Estimates for ideal, clean interfaces

Formula  Theory  Remark  Work of interfacial separation [J m-2]
cubic Ir3Ge7(110) covered by hexagonal V2AlC(0001)  ML-r²SCAN+rVV10  -  4.13
tetragonal AgLaOS(001) covered by tetragonal CdZnTe2(001) [zincblende (100)]  ML-r²SCAN+rVV10  -  1.11
cubic GaAs(111)B covered by hexagonal Ta4AlC3(0001)  ML-r²SCAN+rVV10  this method failed a lab check: work of separation  3.37
rhombohedral InSe(0001) covered by hexagonal Ta4AlC3(0001)  ML-r²SCAN+rVV10  this method failed a lab check: work of separation  1.57